Surrogate-model predictions

Task: estimate the ML-predicted r²SCAN+rVV10 result for Sc3InN(100) covered by Ta2Te3(20-1).
Answer: work of interfacial separation 1.3 J m⁻²

Q: What does ML-predicted r²SCAN+rVV10 give for Cs2P3(111) covered by α-W(110) (remark: this method failed a lab check: work of separation)?
A: The work of interfacial separation is 1.4 J m⁻².

Q: What does ML-predicted r²SCAN+rVV10 give for ferroelectric orthorhombic ZrO2(110) covered by Cu2WS4(001)?
A: The work of interfacial separation is 0.5 J m⁻².

Q: What does ML-predicted r²SCAN+rVV10 give for a Rh(001) coating on B-terminated ReB2(0001) (rhenium diboride type) (remark: this method has passed no lab check, and failed one on pairs that react)?
A: The work of separation (WoS) is 4.6 J m⁻².

Q: What does ML-predicted r²SCAN+rVV10 give for Pb3O4(100) covered by CdO(100)?
A: The work of interfacial separation is 0.9 J m⁻².

Q: What does ML-predicted r²SCAN+rVV10 give for W5Si3(110) covered by TmMg(100)?
A: The work of interfacial separation is 3.5 J m⁻².

Q: What does ML-predicted r²SCAN+rVV10 give for PtF4(010) covered by NbPd3(001) (remark: this method failed a lab check: work of separation)?
A: The work of interfacial separation is 4.3 J m⁻².

Task: estimate the ML-predicted r²SCAN+rVV10 result for P-6m2 WN(10-10) on Fm-3m GeTe(110) (remark: this method failed a lab check: work of separation).
Answer: work of interfacial separation 0.6 J m⁻²